Values estimated by a neural network for materials that may not exist (not first-principles results)

Crystal & Symmetry & Theory & Maximum phonon gap width Δω$_{max}$ [cm^-1] \\
\hline
triclinic CsNbO(OH)$_4$ & P$\bar{1}$, triclinic & ML-DFT (r2SCAN) & 2012 \\
orthorhombic copper(II) chromate & Cmmm, orthorhombic & ML-DFT (r2SCAN) & 5 \\
hexagonal rubidium aluminum cobalt sulfide Rb$_2$AlCoS$_9$ & P$\bar{6}$2c, hexagonal & ML-r2SCAN+rVV10 & 74 \\
trigonal MgNbPO$_6$ & P$\bar{3}$1c, trigonal & ML-DFT (r2SCAN) & 30 \\
cubic dysprosium zirconium oxide Dy$_2$Zr$_2$O$_7$ & Fd$\bar{3}$m, cubic & ML-DFT (r2SCAN) & 78 \\
ZrPt5 & P6/mmm & ML-DFT (r2SCAN) & 2 \\
monoclinic intermetallic Ba$_3$Pd$_4$Zn$_2$ & C2/m, monoclinic & ML-DFT (r2SCAN) & 7 \\
Y4HgMo3O16 & P2/c & ML-DFT (r2SCAN) & 68 \\
tetragonal InAlSi$_2$S$_6$ & I4/mcm, tetragonal & ML-DFT (r2SCAN) & 68 \\
monoclinic barium silver oxide BaAgO$_2$ & C2/m, monoclinic & ML-DFT (r2SCAN) & 39 \\
La2WC3 & Cmce & ML-DFT (r2SCAN) & 180 \\
monoclinic manganese hafnium sulfide MnHfS$_3$ & C2/m, monoclinic & ML-DFT (r2SCAN) & 3 \\
cubic ordered Mg$_{0.25}$Zn$_{0.75}$Te & P$\bar{4}$3m, cubic & ML-r2SCAN+rVV10 & 82 \\
orthorhombic ordered Ca$_{0.5}$Sr$_{0.5}$O & Pmmn, orthorhombic & ML-DFT (r2SCAN) & 0 \\
orthorhombic intermetallic In$_8$Pd$_3$Pt$_7$ & Pnma, orthorhombic & ML-DFT (r2SCAN) & 0 \\
orthorhombic Ca$_2$NbO$_3$N & Cmc2$_1$, orthorhombic & ML-DFT (r2SCAN) & 28 \\